amorphous Ge47Se39Ba14 by ML-r2SCAN (remark: a learned potential made the glass) -> static relative permittivity ε_r 22
amorphous Se₂₀Si₆₁Te₁₉ by ML-r2SCAN (remark: a learned potential made the glass) -> static relative permittivity ε_r 11
amorphous In₀.₃₉Zn₀.₃₄Sn₀.₂₇O₁.₄₇ by ML-r2SCAN (remark: a learned potential made the glass) -> static relative permittivity ε_r 15
amorphous Ti54Si30H16 at 1.640 g/cm³ by ML-r2SCAN (remark: a learned potential made the glass) -> static relative permittivity ε_r 15